Estimates, from a fitted model

Columns: ML-estimated thermal conductivity [W/(m K)]; ML-estimated highest phonon frequency [cm^-1]; ML-estimated bulk modulus [GPa]
SrMnV2O7 (P2_1/c, monoclinic) is 2.01 939 68
RbBr0.15Cl0.85 (Pm-3m) is 1.73 133 16.5
Na2Ga2IrO6 is 3.39 724 94
CrSbS is 3.69 345 59
Yb2ZrSeO4 is 2.90 587 135
LaOIrS2 is 3.59 552 108
FeSe3 is 2.56 306 49.4
Ti1.007S1.94O0.06 is 4.73 406 45.5
Zr0.9Hf0.1N0.98 is 62 531 234
NaBiSO is 1.20 485 46.1
Ti2Co12Sn0.75P6.25 is 2.74 463 202
Rb2VO3F is 1.06 975 30.5
KIn(SiO3)2 is 4.11 1060 86
Be3Mo2N6 is 16.0 1050 131
PbGe7 is 4.00 283 70
BaP2SO7 is 1.77 1229 41.5
Sm1.98Ni0.02O3 is 3.23 568 147
MnTl3VTe5 is 0.464 265 22.8
CuSb2 (P21/c) is 25.3 190 71
Ca3SiC3O11 is 1.73 1542 79
Sc2Hf3Co3Sb4 is 7.5 270 123
Cd0.92Mn0.08Se is 3.24 214 53
MnSbSe is 2.46 211 39.4
CsPr2Ag3S5 is 0.60 308 48.7
potassium metatitanate (K2TiO3) is 2.32 791 53
ZrBr4 is 0.93 287 10.6
CaZn2Ga2C10 is 4.54 1859 52
SSbTm is 14.2 271 76
Y0.87La0.13 is 10.1 150 39.0
Mg0.4Tm0.001S1.599O4 is 2.44 1229 19.9
Ca6Tl4Se3O18 is 1.40 806 75
AuP0.9As0.1O4 is 6.0 1120 26.4